1. C12H10CoCl2O6 (space group C2/c): ML-r²SCAN+rVV10 formation energy per atom -0.49 eV/atom
2. AmCs4O5 (space group I4): ML-r²SCANh formation energy per atom -1.85 eV/atom
3. BSbS4 (space group I222): ML-r²SCAN+rVV10 formation energy per atom -0.24 eV/atom
4. Pb4Fe3GaO16In4 (space group P-1): ML-r²SCAN+U+rVV10 formation energy per atom -1.66 eV/atom
5. InIr2Mg2 (space group Pmn21): ML-r²SCAN formation energy per atom -0.31 eV/atom
6. La2YScO6 (space group C2/m): ML-r²SCAN+U formation energy per atom -3.85 eV/atom
7. ZrGa2O5 (space group R-3m): ML-r²SCAN formation energy per atom -2.49 eV/atom
8. Ba6Ca2Si6Pd12Ru3Au13 (space group Pmm2): ML-r²SCAN formation energy per atom -0.64 eV/atom
9. BiInCs2Se4 (space group R-3): ML-r²SCAN+rVV10 formation energy per atom -0.98 eV/atom
10. GaIrCa6 (space group P-31c): ML-r²SCAN formation energy per atom -0.26 eV/atom
11. Sn4PSe3 (space group I4/mmm): ML-r²SCAN+rVV10 formation energy per atom -0.29 eV/atom
12. In3TiZr4 (space group I4/mmm): ML-r²SCAN formation energy per atom -0.30 eV/atom
13. AlCuFe (space group R-3m): ML-r²SCAN formation energy per atom -0.14 eV/atom
14. TlMg2TaO6 (space group R-3): ML-r²SCAN+rVV10 formation energy per atom -2.52 eV/atom
15. CsNaS2H2 (space group P4/ncc): ML-r²SCAN formation energy per atom -0.88 eV/atom
16. In2CuMg8 (space group Immm): ML-PBEsol formation energy per atom -0.05 eV/atom
17. Sr2GaPbN (space group P21/m): ML-r²SCAN+rVV10 formation energy per atom -0.77 eV/atom
18. Pt2PdMg3 (space group Cmmm): ML-r²SCAN formation energy per atom -0.84 eV/atom
19. MgNaF3 (space group P63/mmc): ML-HSE06 formation energy per atom -3.32 eV/atom
20. TaVB (space group P-1): ML-r²SCAN formation energy per atom -0.60 eV/atom
21. Mo7AgLa24O48 (space group Pma2): ML-r²SCAN formation energy per atom -3.23 eV/atom
22. Cr2Nb3Si3 (space group Cmcm): ML-r²SCAN formation energy per atom -0.49 eV/atom
23. BeZnO2 (space group Pca21): ML-r²SCAN formation energy per atom -2.28 eV/atom
24. AuRh2Pt4 (space group R-3m): ML-r²SCAN formation energy per atom 0.02 eV/atom
25. WIn7Ni14Te14 (space group P63/m): ML-r²SCAN+rVV10 formation energy per atom -0.21 eV/atom
26. Y4Sc6Te5As4P (space group R3): ML-r²SCAN+rVV10 formation energy per atom -1.65 eV/atom
27. Ir2CaBaSi2 (space group P4mm): ML-r²SCAN+rVV10 formation energy per atom -0.82 eV/atom
28. Ag3Au12V (space group P4/mmm): ML-r²SCAN formation energy per atom -0.03 eV/atom
29. GaLaBaGeO6 (space group R3): ML-HSE06 formation energy per atom -2.47 eV/atom
30. BaNa2SiO4 (space group I-42m): ML-HSE06 formation energy per atom -2.54 eV/atom
31. Zn7BeSr8Si16As32 (space group I-4): ML-r²SCANh formation energy per atom -0.49 eV/atom
32. CoGdB4 (space group Pbam): ML-r²SCAN formation energy per atom -0.56 eV/atom